Neural-network predictions:

Q: What does ML-r2SCAN+rVV10 give for the cubic CdS(110)/Nb$_5$Te$_4$(110) interface?
A: The shortest nearest-neighbor distance across the interface is 2.6 Å.

Task: estimate the ML-r2SCAN+rVV10 result for the CuAu(110)/WS$_2$(0001) interface.
Answer: shortest nearest-neighbor distance across the interface 2.4 Å

Task: estimate the ML-r2SCAN+rVV10 result for the YbHg(100)/Cu(110) interface, coincidence cell 4.
Answer: shortest nearest-neighbor distance across the interface 2.7 Å

Task: estimate the ML-r2SCAN+rVV10 result for the ZnO(10$\bar{1}$0)/SrZnF$_4$(101) interface.
Answer: shortest nearest-neighbor distance across the interface 2.0 Å

Q: What does ML-r2SCAN+rVV10 give for the La$_3$TaO$_7$(100)/ZnSe(110) interface?
A: The shortest nearest-neighbor distance across the interface is 1.9 Å.

Task: estimate the ML-r2SCAN+rVV10 result for the CuSe$_2$(101)/SnSe(100) (Pnma) interface.
Answer: shortest nearest-neighbor distance across the interface 3.1 Å

Task: estimate the ML-r2SCAN+rVV10 result for the TiSe(10$\bar{1}$0)/MoO$_3$(100) interface.
Answer: shortest nearest-neighbor distance across the interface 1.9 Å

Task: estimate the ML-r2SCAN+rVV10 result for the PrN(100)/Si(110) interface, coincidence cell 3.
Answer: shortest nearest-neighbor distance across the interface 1.8 Å

Task: estimate the ML-r2SCAN+rVV10 result for the CsF(100)/triclinic HfZrO$_4$(001) [baddeleyite (001)] interface.
Answer: shortest nearest-neighbor distance across the interface 2.1 Å

Task: estimate the ML-r2SCAN+rVV10 result for the Ni$_3$Sn$_4$(20$\bar{1}$)/Si(111) interface.
Answer: shortest nearest-neighbor distance across the interface 2.3 Å

Q: What does ML-r2SCAN+rVV10 give for I-42d ZnSiAs2(110) on Fm-3m BaS(100)?
A: The shortest nearest-neighbor distance across the interface is 2.2 Å.

Q: What does ML-r2SCAN+rVV10 give for Fm-3m MgSe(100) on I4/m Ba2CaWO6(112)?
A: The shortest nearest-neighbor distance across the interface is 2.0 Å.

Q: What does ML-r2SCAN+rVV10 give for the NaHoS$_2$(10$\bar{1}$1)/Cu$_3$Al(021) interface?
A: The shortest nearest-neighbor distance across the interface is 2.3 Å.

Q: What does ML-r2SCAN+rVV10 give for R-3m Ba3P2O8(0001) on P3221 GeO2(10-10)?
A: The shortest nearest-neighbor distance across the interface is 1.9 Å.

Q: What does ML-r2SCAN+rVV10 give for I4/mmm In(001) on Fm-3m Cu(111), fit 3?
A: The shortest nearest-neighbor distance across the interface is 2.6 Å.

Task: estimate the ML-r2SCAN+rVV10 result for the δ-NbN(100)/Ca$_3$Ti$_2$O$_7$(100) interface.
Answer: shortest nearest-neighbor distance across the interface 2.0 Å

Q: What does ML-r2SCAN+rVV10 give for the Cu$_2$CdSiS$_4$(110)/Ag$_2$GeO$_3$(001) interface?
A: The shortest nearest-neighbor distance across the interface is 2.0 Å.

Q: What does ML-r2SCAN+rVV10 give for the ZnTe(111)B/Rb$_2$Se$_3$(110) interface?
A: The shortest nearest-neighbor distance across the interface is 2.3 Å.

Q: What does ML-r2SCAN+rVV10 give for the ScNbO$_4$(010)/monoclinic HfO$_2$(11$\bar{1}$) interface?
A: The shortest nearest-neighbor distance across the interface is 2.0 Å.

Task: estimate the ML-r2SCAN+rVV10 result for the SrSiO$_3$(11$\bar{1}$)/Pd$_2$Si(11$\bar{2}$1) interface.
Answer: shortest nearest-neighbor distance across the interface 1.7 Å

Task: estimate the ML-r2SCAN+rVV10 result for the YCuS$_2$(100)/Pb$_2$O$_3$(10$\bar{1}$) interface.
Answer: shortest nearest-neighbor distance across the interface 2.1 Å

Task: estimate the ML-r2SCAN+rVV10 result for the TbZn(110)/NiGe(001) interface.
Answer: shortest nearest-neighbor distance across the interface 2.5 Å

Task: estimate the ML-r2SCAN+rVV10 result for the MgF$_2$(110)/Ag$_3$PS$_4$(100) interface.
Answer: shortest nearest-neighbor distance across the interface 2.4 Å

Task: estimate the ML-r2SCAN+rVV10 result for the CoPt(101)/trigonal GeO$_2$(10$\bar{1}$1) interface.
Answer: shortest nearest-neighbor distance across the interface 1.9 Å